W₂BiCuO₈ (space group C2/c) by ML-r²SCAN -> strongest infrared line's intensity 3008 km/mol
AuN₂H₆Cl (space group C2/c) by ML-r²SCAN+rVV10 and r²SCAN -> strongest infrared line's intensity 1838 km/mol
La₆TeO₁₂ (space group R-3) by ML-r²SCAN -> strongest infrared line's intensity 4235 km/mol
BiGaGe6O16 (space group Pmmn) by ML-r²SCAN -> strongest infrared line's intensity 4630 km/mol